These calculated values have been blurred a little, so none is exact.

The value we adopt for the approximate hybrid DFT (HSE06) metastable trap level E<sub>t</sub> − E<sub>v</sub> (0/+) of a Zn<sub>In</sub>-C<sub>P</sub> pair in zinc-blende indium phosphide is about 0.66 eV.
Approximate hybrid DFT (HSE06) predicts the complex binding energy (isolated defects minus complex) for neutral pair from neutral constituents for a vacancy of Ga next to interstitial H in InGaZnO4 (P2/m, an ordered alloy) (remark: the host may rearrange around v_Ga–H_i(0); the host may rearrange around v_Ga(0); v_Ga can rearrange into a lower defect) to be 3.20 eV.
According to approximate DFT (r2SCAN), the trap level E<sub>t</sub> − E<sub>v</sub> (0/2+) for a Hf<sub>Ga</sub>-Cl<sub>O</sub> pair in monoclinic gallium oxide (remark: the host may rearrange around Cl_O–Hf_Ga(0); at or just beyond a band edge in HSE06) equals 3.00 eV.
Question: For a V<sub>Si</sub>-C<sub>Si</sub> pair in α-quartz silica (remark: the host may rearrange around C_Si–v_Si(-1); C_Si–v_Si(-2) has rearranged away from the named sites; the host may rearrange around C_Si–v_Si(-2); C_Si–v_Si(-2) may not be converged; C_Si–v_Si can rearrange into a lower defect), what is the trap level E<sub>t</sub> − E<sub>v</sub> (2-/-) in approximate hybrid DFT (HSE06)? Answer: about 3.73 eV.
For P63mc ZnO(10-10) on P3221 SiO2(10-10), the conduction band offset ΔE<sub>c</sub> (positive if lower in SiO<sub>2</sub>) at the approximate r²SCAN+rVV10 with HSE06 band edges level of theory is about -3.86 eV.
Evaluating the unrelaxed W<sub>ad</sub> for a film of Sn on amorphous Al<sub>2</sub>O<sub>3</sub> (remark: a learned potential made the glass) with approximate DFT (r2SCAN) gives about 0.56 J m⁻².
What does approximate r²SCAN (VASP, relaxed) give for the segregation energy ΔE<sub>seg</sub> vs. bulk of B_Si at the a-Ni<sub>0.50</sub>Si<sub>0.50</sub>/Si contact (sample 1, plane 3, site 4, neighbours: 1 Ni, 4 Si)? -0.18 eV.
Our approximate HSE06 + SOC estimate of the segregation energy ΔE<sub>seg</sub> vs. bulk for substitutional P on Ge site 6 of plane 4, with 2 Ge and 2 Si nearest neighbors, in wide sample 6 of an amorphous Ti<sub>0.50</sub>(Si,Ge)0.50 contact to Si<sub>0.5</sub>Ge<sub>0.5</sub> is -0.8 eV.
Property: dopant energy on the Si lattice site in the third Si atomic layer from the interface, relative to the primary interface site; system: substitutional Mg on Ge or Si sites at the Ge/Si(110) interface (1.59×10¹⁴/cm²); approximate DFT (r2SCAN) value: about 0.89 eV.
Here the complex binding energy (isolated defects minus complex) for C<sub>O</sub><sup>6+</sup> + N<sub>O</sub><sup>+</sup> → (C<sub>O</sub>–N<sub>O</sub>)<sup>7+</sup> for C on O's site next to N on O's site in monoclinic ZrO2 (P21/c) (remark: C_O–N_O(+7) may not be converged; C_O(+6) may not be converged; a level of C_O–N_O may be missing) is given by approximate DFT (r2SCAN) as about 0.4 eV.
Property: migration barrier within the (0 0 1) plane; system: N migration by the interstitial mechanism in La2O3 (P-3m1, hexagonal, charge +3); approximate hybrid DFT (HSE06) value: 0.41 eV.
For S migration by the interstitial mechanism in BeO (P63mc, wurtzite, charge -2), the 3D migration energy barrier E<sub>m</sub> at the approximate hybrid DFT (HSE06) level of theory is about 2.99 eV.
Within the approximate r²SCAN (VASP, unrelaxed, k points: 4) approximation, the segregation energy ΔE<sub>seg</sub> vs. bulk for P for Ge in the film (site 3, with 5 Ti and 2 Ge as neighbours) at a contact of amorphous Ti0.50Ge0.50 on Ge, sample 1 takes the value about -1.0 eV.
We report the approximate r²SCAN+rVV10 with HSE06 band edges valence band offset ΔE<sub>v</sub> (positive if lower in MoTe<sub>2</sub>) for MoTe2 on phosphorene (remark: this method failed a lab check: barrier for holes) as 0.08 eV.
The entry for a N<sub>O</sub>-Hf<sub>Al</sub> pair in rhombohedral lanthanum aluminate (R-3c) records the approximate hybrid DFT (HSE06) complex binding energy (isolated defects minus complex) for Hf<sub>Al</sub><sup>+</sup> + N<sub>O</sub><sup>+</sup> → (Hf<sub>Al</sub>–N<sub>O</sub>)<sup>2+</sup> as -0.15 eV.
The value we adopt for the approximate hybrid DFT (HSE06) complex binding energy (isolated defects minus complex) for neutral pair from neutral constituents of an Y<sub>La</sub>-Ge<sub>La</sub> pair in A-type lanthanum oxide is about 0.18 eV.
